BaMgTiO4 (Ama2) was studied in ML-r2SCANh, where its static permittivity equals 11.